Estimates from a network trained on simulations for materials that may not exist

- amorphous Zr0.9Si0.1O2 on GaP: ML-r2SCAN with hybrid band edges (remark: a learned potential made the glass; this method failed a lab check) barrier height for electrons going from the semiconductor to the insulator 1.10 eV
- SiGe covered by a-B₀.₈Ti₀.₂O₁.₁₆N₀.₂₉: ML-r2SCAN with hybrid band edges (remark: a learned potential made the glass; this method failed a lab check) barrier height for electrons going from the semiconductor to the insulator 1.90 eV
- InGaP₂ covered by a-Si₀.₈Ca₀.₂O₁.₈: ML-r2SCAN with hybrid band edges (remark: a learned potential made the glass; this method failed a lab check) barrier height for electrons going from the semiconductor to the insulator 3.33 eV
- amorphous Dy0.6Hf0.4O1.46N0.16 on 4H-SiC: ML-r2SCAN with hybrid band edges (remark: a learned potential made the glass; this method failed a lab check; 4f levels left out) barrier height for electrons going from the semiconductor to the insulator 0.26 eV
- GaN covered by a-Hf₀.₈Ga₀.₂O₁.₃₈N₀.₃₅: ML-r2SCAN with hybrid band edges (remark: a learned potential made the glass; this method failed a lab check) barrier height for electrons going from the semiconductor to the insulator 1.31 eV
- GaN covered by a-Si₀.₈Nb₀.₂O₂.₁: ML-r2SCAN with hybrid band edges (remark: a learned potential made the glass; this method failed a lab check) barrier height for electrons going from the semiconductor to the insulator 2.30 eV
- InGaAs₂ covered by a-Y₀.₈Al₀.₂O₁.₀₉N₀.₂₇: ML-r2SCAN with hybrid band edges (remark: a learned potential made the glass; this method failed a lab check) barrier height for electrons going from the semiconductor to the insulator 2.33 eV
- 4H-SiC covered by a-Si₀.₈Ta₀.₂O₁.₈N₀.₂: ML-r2SCAN with hybrid band edges (remark: a learned potential made the glass; this method failed a lab check) barrier height for electrons going from the semiconductor to the insulator 1.73 eV